A fitted model's guesses for materials that may not exist.

[ML-r2SCAN] tetragonal Co1 Cr2 Rh1 in I4/mmm: direction-averaged coefficient of linear thermal expansion (CLTE) at 300 K = 11.7 ppm/K